Estimates from a network trained on simulations (not calculations):

We ran ML-r²SCAN+rVV10 on bilayer InSb2O4Cl (remark: this method failed a lab check) and found that its work of separation is 0.404 J/m². We ran ML-r²SCAN and r²SCAN+rVV10 on FrAgS (space group Amm2) and found that its electronic permittivity is 4.19. When the rock salt-structured NaCl (110)/CuZn (110) interface is calculated with ML-r²SCAN+rVV10 (remark: this method failed a lab check), the work of separation is 0.42 J/m². When substitutional Al on the Sn site in Ba₆SnAs₄O₁₈ (space group R3̄m, rhombohedral) is calculated with ML-r²SCAN with HSE06 band edges (remark: further charges may be stable), the transition level above valence band (0/-1) is 1.38 eV. We ran ML-r²SCAN, without spin-orbit coupling, over all directions on Ag2EuSiO4 (space group Pc) and found that its mean electron mass is 0.52 electron masses. We ran ML-r²SCAN with hybrid band edges on a film of a-ScTaO₄ on single-layer WSe₂ (remark: a learned potential made the glass; this method failed a lab check) and found that its electron barrier is 0.94 eV. When the (010) surface of Sb2O3 (space group P21/c) is calculated with ML-r²SCAN+rVV10, the ionization potential is 5.67 eV. We ran ML-DFT-r2SCAN on amorphous Si₀.₃₆B₀.₂₉Zr₀.₂Ti₀.₁₅O₁.₈₅₅ (remark: a learned potential made the glass) and found that its static dielectric constant is 7.7. We ran ML-r²SCAN+D3 on amorphous As18S15Te40Se27 (remark: a learned potential made the glass) and found that its estimated gap without tail states is 1.19 eV. We ran ML-DFT-r2SCAN on MnTcSnO₅ (space group P2₁, monoclinic) and found that its static permittivity is 24.2. We ran ML-DFT-HSE06 on substitutional F on the O site in terbium titanate (Tb₂Ti₂O₇) (space group Fd3̄m, cubic) (remark: further charges may be stable; 4f levels left out) and found that its transition level above valence band (+1/0) is 3.86 eV. When Ga(010) on Ti-ended PbTiO3(100) (tetragonal perovskite structure) is calculated with ML-r²SCAN+rVV10 (remark: this method failed a lab check), the work of separation is 0.83 J/m².